Estimated by a model fitted to DFT

| crystal | theory | remark | interfacial work of separation [J/m²] |
|---|---|---|---|
| Ag2BaSnS4(001) (I222) covered by Nb3B4(001) (Immm) | surrogate r²SCAN+rVV10 | this method failed a lab check: work of separation | 2.46 |
| Pnnm RuP2(010) on P2/c InNbO4(010) | surrogate r²SCAN+rVV10 | - | 1.31 |
| P-421m BaTe3(100) on P-3m1 SrMg2As2(0001) | surrogate r²SCAN+rVV10 | - | 0.64 |
| rock salt-structured TaC(110)/V(110) interface | surrogate r²SCAN+rVV10 | this method has passed no lab check, and failed one on pairs that react | 5.59 |
| BiPO4(10-10) (P3121) covered by NiMnSb(111) (F-43m) | surrogate r²SCAN+rVV10 | this method failed a lab check: work of separation | 1.77 |
| Ca2Sn(100) (Pnma) covered by AlN(10-10) (P63mc) | surrogate r²SCAN+rVV10 | - | 1.54 |
| P63/mmc Nd(0001) on P42/mnm CoGa3(001) | surrogate r²SCAN+rVV10 | - | 2.92 |
| YSi(111) (Cmcm) covered by LuPd(100) (Pm-3m) | surrogate r²SCAN+rVV10 | - | 2.55 |
| Cmcm Nb2B3(010) on Pnma CoB(001) | surrogate r²SCAN+rVV10 | - | 4.73 |
| InSe(0001) (P63/mmc) covered by CoSn(10-10) (P6/mmm) | surrogate r²SCAN+rVV10 | this method failed a lab check: work of separation | 0.82 |
| P63/mmc C(0001) on P-62m CaAgP(10-10) | surrogate r²SCAN+rVV10 | this method failed a lab check: work of separation | 0.44 |
| P4/mmm MnGa(001) on P-6m2 GaSe(0001) | surrogate r²SCAN+rVV10 | this method failed a lab check: work of separation | 0.98 |
| Pt3Si(10-1) (C2/m) covered by TaN(100) (Fm-3m) | surrogate r²SCAN+rVV10 | - | 2.83 |
| V6Si5(010) (Ibam) covered by HoS(100) (Fm-3m) | surrogate r²SCAN+rVV10 | - | 2.09 |
| anti-rutile-structured Ti2N(110)/Al3Sc(111) interface | surrogate r²SCAN+rVV10 | this method has passed no lab check, and failed one on pairs that react | 2.96 |
| KNbO3(100) (Amm2) covered by SrNbO3(010) (Pnma) | surrogate r²SCAN+rVV10 | this method failed a lab check: work of separation | 1.3 |